Neural-network predictions for materials that may not exist

TiCu2Al on 3C-SiC(110) / ML-r²SCAN / energy per unit interface area 2.1 J/m²